| Crystal | Symmetry | Functional | Result |
|---|---|---|---|
| Ga2P4Au4Se3O6 | P1 | ML-r²SCAN+rVV10 and r²SCAN | longitudinal g_max 141 mV m/N |
| Ru(10-10) with a LaTe(100) overlayer, lattice match 3 | - | ML-r²SCAN+rVV10 | work function difference (LaTe minus Ru) -2.04 eV |